# Values estimated by a neural network for real and hypothetical materials (not simulated directly)

When WSe₂ (0001) with a Pt₂Si (100) overlayer is calculated with ML-r2SCAN+rVV10 with HSE06 band edges (remark: this method failed a lab check), the electron barrier is 0.75 eV. We ran ML-HSE06 hybrid DFT on the (103) surface of SnS2 in P42/nmc (from the bulk band edges) and found that its ionization potential is 6.79 eV.